# Values estimated by a neural network

[ML-r2SCAN] Pt3Si [#62] (remark: without LO-TO splitting): highest-frequency Γ mode without LO–TO splitting = 409 cm^-1
[ML-r2SCAN] Ba4PtIr2O12 [#12]: bulk modulus K = 94 GPa
[ML-r2SCAN+rVV10] body-centered cubic Li (110)/SiO2 (101) (I-42d) interface (remark: this method failed a lab check): work of separation W_sep = 2.8 J/m2
[an ML model of a dielectric-dependent hybrid with spin–orbit coupling] β-Al0.75In0.5Ga0.75O3/β-Al1.5In0.25Ga0.25O3 heterostructure, coherently strained to (010)-oriented β-In0.5Ga1.5O3 (remark: this method failed a lab check): band offset CBM(β-Al1.5In0.25Ga0.25O3) − CBM(β-Al0.75In0.5Ga0.75O3) = 0.8 eV
[ML-r2SCAN+rVV10] Tl (0001)/Ti-terminated Ti2SnC (0001) stack (remark: this method failed a lab check): work of separation W_sep = 2.5 J/m2
[ML-HSE06] Ba4SiGeSe2S6 [#26], F_S (remark: further charges may be stable): charge-state transition level (+/0) referenced to the VBM = 1.9 eV
[ML-HSE06] Y4Gd4GaAl7O24 [#88]: high-frequency relative permittivity = 3.7
[ML-r2SCAN+rVV10 with HSE06 band edges] Be(0001) on CaF2(111) (fluorite structure): Ec − EF at the interface = 4.0 eV
[ML-r2SCAN] Ga4O3 [I41/amd], neutral O vacancy, O-rich: defect formation energy = 4.1 eV
[ML-HSE06] Cd2SBr2 [P-3m1]: estimated E_gap = 2.7 eV
[ML-HSE06 with spin–orbit coupling] InAs/Ga0.8125In0.1875Sb heterostructure, coherently strained to (001)-oriented In0.125Al0.875As (remark: this method failed a lab check): band offset CBM(In0.1875Ga0.8125Sb) − CBM(InAs) = 0.7 eV
[ML-r2SCAN with HSE06 band edges] Nb3Te/β-Ga2O3 (100) Schottky junction (remark: this method failed a lab check): Ec − EF at the interface = 0.4 eV